Surrogate-model predictions

Formula  Space group  Case  Functional  Remark  Result
ZrN  Fm-3m  Te hopping via vacancies, rock-salt, on Zr's site, paired with a vacancy of Zr  surrogate r2SCAN  -  rate-limiting migration barrier 3.62 eV
monoclinic HfO2  -  W_Hf-Fe_i complex  ML-predicted HSE06  shallow levels aren't counted  +4/+3 level relative to the VBM 1.96 eV
wurtzite BeO  -  Br_O-Sc_Be complex  estimated HSE06  shallow levels aren't counted  0/-1 level relative to the VBM 8.37 eV
2H-WS2  P63/mmc  Cu at an interstitial site next to one H atom in an interstitial position  ML-predicted HSE06  -  binding energy (positive if they attract) (Fermi level at the conduction band's bottom) 1.11 eV
diamond cubic Si  Fd-3m  interstitial vanadium (V, which isn't a vacancy) next to interstitial vanadium (V, which isn't a vacancy)  ML-estimated hybrid DFT (HSE06)  -  binding energy (positive if they attract) (vanadium_i(+1) + vanadium_i(+1) → vanadium_i–vanadium_i(+2)) 0.7 eV
4H-SiC  -  one As atom in place of a host C atom directly beside F occupying one C site  estimated HSE06  -  fixed-charge binding energy (q = +4) -1.06 eV
anatase TiO2  -  F occupying one O site and an extra Be atom between lattice sites on neighbouring sites  ML-HSE06  -  binding energy in the neutral charge state -0.23 eV
GaN  P63mc  S_int with charge +2, wurtzite  ML-r2SCAN  -  activation energy for migration 1.3 eV
tetragonal ZrO2  -  Se_i in charge state +6  estimated r2SCAN  -  energy barrier for diffusion (excluding formation) 2.94 eV
Ge-I  -  first-neighbour pair formed by the Zn-on-Ge substitution and the Ga_Ge substitutional defect  surrogate HSE06  shallow levels aren't counted  ε(-2/-3) measured down from the conduction band edge 0.25 eV
hexagonal La2O3  -  In on La's site next to Zr on La's site  ML-estimated HSE06  -  fixed-charge binding energy for In_La(0) + Zr_La(+1) → In_La–Zr_La(+1) 0.28 eV
ceria (CeO2)  Fm-3m  nearest-neighbour pair of Cd occupying one Ce site and Sn substituting for Ce  estimated HSE06  -  binding energy with pair and constituents neutral 0.52 eV